AlAu2MgSr (I-4m2, No. 119); ML-r²SCAN; elastic constant (C66) 23 GPa